Calculated results with some random noise added

approximate HSE06 run on zircon, ZrSiO4, F at a site normally held by O adjacent to F occupying one O site (remark: F_O–F_O(0) has rearranged away from the named sites; the host may rearrange around F_O–F_O(0); the host may rearrange around F_O–F_O(-1)) finished: CBM-referenced depth of ε(0/-1) = -0.12 eV